YMgP2 (P21/c) | ML-r²SCAN | bulk modulus: 75 GPa